hafnium aluminum germanide (Hf2AlGe4) (space group #115) by ML-r2SCAN meta-GGA → reflectance (633 nm) 55.7 %
tantalum niobium carbide (Ta2NbC3) (space group #62) by ML-r2SCAN meta-GGA → reflectance (633 nm) 62.2 %
La2Pd3CuAs4 (space group P-4m2) by ML-r2SCAN meta-GGA → reflectance (633 nm) 43.3 %
Sr3Ge2N2 (space group #11) by ML-r2SCAN meta-GGA → reflectance (633 nm) 28.2 %
Ba8GaN2 (space group C2/m) by ML-r2SCAN meta-GGA → reflectance (633 nm) 37.1 %
ordered YPd2In0.5Ga1.5 (space group #115) by ML-r2SCAN meta-GGA → reflectance (633 nm) 66.5 %
V3Zn8Cu4Ir (space group P-1) by ML-r2SCAN meta-GGA → reflectance (633 nm) 57.6 %
intermetallic MgY2Pd6 (space group #71) by ML-r2SCAN meta-GGA → reflectance (633 nm) 52.2 %
barium rhodium gallium germanide (BaRh2GaGe) (space group #107) by ML-r2SCAN meta-GGA → reflectance (633 nm) 48.8 %
AuV5Al4NbLa2 (space group #47) by ML-r2SCAN meta-GGA → reflectance (633 nm) 55.8 %
Al4SiC2P (space group P-6m2) by ML-r2SCAN meta-GGA → reflectance (633 nm) 36.3 %
Er12Ga37Sb3Pd3 (space group #221) by ML-r2SCAN meta-GGA → reflectance (633 nm) 63.3 %
OCaIr2Zn (space group Imm2) by ML-r2SCAN meta-GGA → reflectance (633 nm) 51.5 %
Hf2MnZn2Fe2Ru (space group I-4m2) by ML-r2SCAN meta-GGA → reflectance (633 nm) 54.1 %
iron rhenium osmium oxide (FeReOsO6) (space group #166) by ML-r2SCAN+U → reflectance (633 nm) 36.8 %
magnesium tin antimonide (MgSn2Sb) (space group #11) by ML-r2SCAN+rVV10 → reflectance (633 nm) 64.5 %